Q: What does ML-r2SCAN with HSE06 band edges give for a native scandium interstitial (Scᵢ) in Sc₂SeS₂ [#15] (remark: further charges may be stable)?
A: The transition level above valence band (+1/0) is 1.96 eV.

Task: estimate the ML-r2SCAN+rVV10 result for FeSi-structured RhSi (110) with a Ta (110) overlayer (remark: this method failed a lab check).
Answer: work of separation 4.20 J/m²